Within an ML model of a dielectric-dependent hybrid + SOC, the LaSc$_{0.75}$Y$_{0.25}$O$_3$/LaAl$_{0.25}$Sc$_{0.75}$O$_3$ interface, pseudomorphic on Ba$_{0.5}$Pb$_{0.5}$TiO$_3$(001) (remark: this method failed a lab check) is found to have a conduction band step from LaSc$_{0.75}$Y$_{0.25}$O$_3$ to LaAl$_{0.25}$Sc$_{0.75}$O$_3$ of -0.1 eV.
Within an ML model of a dielectric-dependent hybrid + SOC, the β-Al$_{0.25}$In$_{0.25}$Ga$_{1.5}$O$_3$/β-(In$_{0.125}$Ga$_{0.875}$)$_2$O$_3$ interface, pseudomorphic on β-Al$_{0.25}$Ga$_{1.75}$O$_3$(010) (remark: this method failed a lab check) is found to have a conduction band step from β-Al$_{0.25}$In$_{0.25}$Ga$_{1.5}$O$_3$ to β-In$_{0.25}$Ga$_{1.75}$O$_3$ of -0.2 eV.
the β-Al$_{0.75}$In$_{0.5}$Ga$_{0.75}$O$_3$/β-(In$_{0.125}$Ga$_{0.875}$)$_2$O$_3$ interface, pseudomorphic on β-Al$_{0.75}$In$_{0.5}$Ga$_{0.75}$O$_3$(010) was studied in an ML model of a dielectric-dependent hybrid + SOC (remark: this method failed a lab check), where its conduction band step from β-Al$_{0.75}$In$_{0.5}$Ga$_{0.75}$O$_3$ to β-In$_{0.25}$Ga$_{1.75}$O$_3$ equals -0.2 eV.
the LaScO$_3$/CaTiO$_3$ interface, pseudomorphic on SrZrO$_3$(001) was studied in an ML model of a dielectric-dependent hybrid + SOC (remark: this method failed a lab check), where its conduction band step from LaScO$_3$ to CaTiO$_3$ equals -2.4 eV.
the β-(In$_{0.25}$Ga$_{0.75}$)$_2$O$_3$/β-(Al$_{0.125}$Ga$_{0.875}$)$_2$O$_3$ interface, pseudomorphic on β-Ga$_2$O$_3$(010) was studied in an ML model of a dielectric-dependent hybrid + SOC (remark: this method failed a lab check), where its conduction band step from β-In$_{0.5}$Ga$_{1.5}$O$_3$ to β-Al$_{0.25}$Ga$_{1.75}$O$_3$ equals 0.7 eV.
SrTiO3/Ba0.5Pb0.5HfO3 on PrScO3(001) was studied in an ML model of a dielectric-dependent hybrid + SOC (remark: this method failed a lab check), where its conduction band step from SrTiO$_3$ to Ba$_{0.5}$Pb$_{0.5}$HfO$_3$ equals 0.9 eV.
the β-Al$_{0.5}$In$_{0.5}$GaO$_3$/β-AlGaO$_3$ interface, pseudomorphic on β-Al$_{0.5}$In$_{0.5}$GaO$_3$(−201) was studied in an ML model of a dielectric-dependent hybrid + SOC (remark: this method failed a lab check), where its conduction band step from β-Al$_{0.5}$In$_{0.5}$GaO$_3$ to β-AlGaO$_3$ equals 0.5 eV.
Within an ML model of a dielectric-dependent hybrid + SOC, the β-(Al$_{0.125}$Ga$_{0.875}$)$_2$O$_3$/β-Ga$_2$O$_3$ interface, pseudomorphic on β-Al$_{1.25}$Ga$_{0.75}$O$_3$(001) (remark: this method failed a lab check) is found to have a conduction band step from β-Al$_{0.25}$Ga$_{1.75}$O$_3$ to β-Ga$_2$O$_3$ of -0.2 eV.
Within an ML model of a dielectric-dependent hybrid + SOC, the β-AlIn$_{0.25}$Ga$_{0.75}$O$_3$/β-(Al$_{0.75}$Ga$_{0.25}$)$_2$O$_3$ interface, pseudomorphic on β-Al$_{0.25}$In$_{0.25}$Ga$_{1.5}$O$_3$(001) (remark: this method failed a lab check) is found to have a conduction band step from β-AlIn$_{0.25}$Ga$_{0.75}$O$_3$ to β-Al$_{1.5}$Ga$_{0.5}$O$_3$ of 0.7 eV.
the LaScO$_3$/LaSc$_{0.75}$Lu$_{0.25}$O$_3$ interface, pseudomorphic on LaGa$_{0.25}$Sc$_{0.75}$O$_3$(001) was studied in an ML model of a dielectric-dependent hybrid + SOC (remark: this method failed a lab check), where its conduction band step from LaScO$_3$ to LaSc$_{0.75}$Lu$_{0.25}$O$_3$ equals 0.1 eV.
Within an ML model of a dielectric-dependent hybrid + SOC, the Ca$_{0.5}$Pb$_{0.5}$Zr$_{0.75}$Sn$_{0.25}$O$_3$/NaTa$_{0.75}$Nb$_{0.25}$O$_3$ interface, pseudomorphic on SrHfO$_3$(001) (remark: this method failed a lab check) is found to have a conduction band step from Ca$_{0.5}$Pb$_{0.5}$Zr$_{0.75}$Sn$_{0.25}$O$_3$ to NaTa$_{0.75}$Nb$_{0.25}$O$_3$ of -1.7 eV.
β-Al0.5In0.25Ga1.25O3/β-Al1.5In0.5O3 on β-Al0.25In0.25Ga1.5O3(010) was studied in an ML model of a dielectric-dependent hybrid + SOC (remark: this method failed a lab check), where its conduction band step from β-Al$_{0.5}$In$_{0.25}$Ga$_{1.25}$O$_3$ to β-Al$_{1.5}$In$_{0.5}$O$_3$ equals 0.6 eV.
the β-(Al$_{0.625}$Ga$_{0.375}$)$_2$O$_3$/β-Al$_{0.5}$In$_{0.25}$Ga$_{1.25}$O$_3$ interface, pseudomorphic on β-Al$_{0.5}$Ga$_{1.5}$O$_3$(010) was studied in an ML model of a dielectric-dependent hybrid + SOC (remark: this method failed a lab check), where its conduction band step from β-Al$_{1.25}$Ga$_{0.75}$O$_3$ to β-Al$_{0.5}$In$_{0.25}$Ga$_{1.25}$O$_3$ equals -1.1 eV.
Within an ML model of a dielectric-dependent hybrid + SOC, the β-Al$_{0.75}$In$_{0.25}$GaO$_3$/β-AlGaO$_3$ interface, pseudomorphic on β-Al$_{0.75}$Ga$_{1.25}$O$_3$(010) (remark: this method failed a lab check) is found to have a conduction band step from β-Al$_{0.75}$In$_{0.25}$GaO$_3$ to β-AlGaO$_3$ of 0.6 eV.
the β-(Al$_{0.375}$Ga$_{0.625}$)$_2$O$_3$/β-Al$_{0.75}$In$_{0.25}$GaO$_3$ interface, pseudomorphic on β-Ga$_2$O$_3$(010) was studied in an ML model of a dielectric-dependent hybrid + SOC (remark: this method failed a lab check), where its conduction band step from β-Al$_{0.75}$Ga$_{1.25}$O$_3$ to β-Al$_{0.75}$In$_{0.25}$GaO$_3$ equals -0.3 eV.
Within an ML model of a dielectric-dependent hybrid + SOC, LaScO3/BaSnO3 on SrHfO3(001) (remark: this method failed a lab check) is found to have a conduction band step from LaScO$_3$ to BaSnO$_3$ of -3.5 eV.